Ba3O6W (space group #14) by ML-r2SCAN+U → elastic stiffness C44 32.0 GPa
Co2LuTl (space group #51) by ML-r²SCAN → elastic stiffness C44 33.2 GPa
ZrNi5Ge (space group P4/mmm) by ML-r²SCAN → elastic stiffness C44 76.4 GPa
HfIn2O6Zr (space group #151) by ML-r2SCAN+U → elastic stiffness C44 42.8 GPa
O6Sb2Sr (space group #162) by ML-r²SCAN → elastic stiffness C44 42.5 GPa
CuNi4Pt12U3 (space group #216) by ML-r²SCAN → elastic stiffness C44 75.9 GPa
Ag8Mg (space group #139) by ML-r²SCAN → elastic stiffness C44 48.4 GPa
C13H13N3O5 (space group P-1) by ML-r2SCAN+rVV10 → elastic stiffness C44 8.2 GPa
FLa10Si6 (space group #121) by ML-r²SCAN → elastic stiffness C44 26.1 GPa
C3Ti4V2Zn3 (space group #15) by ML-r²SCAN → elastic stiffness C44 89.7 GPa
Be4PoTe3 (space group I-42m) by ML-r2SCAN+rVV10 → elastic stiffness C44 49.7 GPa
CaCoF6Li (space group #15) by ML-r2SCAN+U → elastic stiffness C44 40.0 GPa
B2Ca2CuH12O12 (space group #2) by ML-r²SCAN → elastic stiffness C44 28.2 GPa
AgIn8SrW2 (space group #10) by ML-r²SCAN → elastic stiffness C44 36.4 GPa
Ba2MgPd3Si4 (space group #115) by ML-r²SCAN → elastic stiffness C44 51.7 GPa
LiFe2Rh3O8 (space group R-3m) by ML-r2SCAN+U → elastic stiffness C44 56.5 GPa
AgHf7Ni2S16Y (space group #74) by ML-r2SCAN+rVV10 → elastic stiffness C44 31.9 GPa
HfGeGa (space group P21/m) by ML-r²SCAN → elastic stiffness C44 76.7 GPa
Ta5Ge3 (space group I4/mcm) by ML-r²SCAN → elastic stiffness C44 103.9 GPa
Fe6MnSn6 (space group #71) by ML-r²SCAN → elastic stiffness C44 42.9 GPa
GaTi12Zn3 (space group #123) by ML-r²SCAN → elastic stiffness C44 83.9 GPa
GeMo3Sb3Sc (space group #160) by ML-r²SCAN → elastic stiffness C44 74.5 GPa
S4Nd3Ge4 (space group Immm) by ML-r²SCAN → elastic stiffness C44 30.3 GPa
Co6Cu21P4Sb6 (space group #127) by ML-r²SCAN → elastic stiffness C44 42.8 GPa
CuGaIn4Ni6Pd2 (space group #11) by ML-r²SCAN → elastic stiffness C44 58.8 GPa
O3SeTl2 (space group #14) by ML-r²SCAN → elastic stiffness C44 11.5 GPa
GdCuAl (space group P63/mmc) by ML-r²SCAN → elastic stiffness C44 38.1 GPa
AuIn5Mn2Ru (space group #164) by ML-r²SCAN → elastic stiffness C44 34.8 GPa
InNi4Ti12 (space group #204) by ML-r2SCAN+rVV10 → elastic stiffness C44 49.6 GPa
Al2AuLa13Ta5 (space group #174) by ML-r²SCAN → elastic stiffness C44 20.4 GPa
F7LiNa2Zn2 (space group #143) by ML-r²SCAN → elastic stiffness C44 24.8 GPa
CuLa3O5 (space group #12) by ML-r²SCAN → elastic stiffness C44 33.1 GPa